Estimates from a network trained on simulations for possibly hypothetical materials:

With ML-r²SCAN + SOC, we obtain for Cs2CS3 (P63/mmc, hexagonal) a VB spin splitting of 0.00 meV.
Calculations on NbSr2N3 (C2/m, monoclinic) with ML-r²SCAN + SOC yield a VB spin splitting of 0.00 meV.
Calculations on RbAtF2 (R-3m, rhombohedral) with ML-r²SCAN + SOC yield a VB spin splitting of 0.00 meV.
Calculations on Y4Tl3P3Pb3S18 (P-1) with ML-r²SCAN + SOC yield a VB spin splitting of 0.00 meV.